Surrogate-model predictions

formula & system & functional & remark & result \\
\hline
monoclinic HfO2 & complex of Al on the Hf site and P in place of one Hf atom & ML-HSE06 & shallow levels aren't counted & +1/0 level, VBM-referenced 0.77 eV \\
α-Al2O3 & Sc on Al's site next to Ti on Al's site & ML-predicted HSE06 & shallow levels aren't counted & (0/-1) level measured from the valence band maximum 6.01 eV \\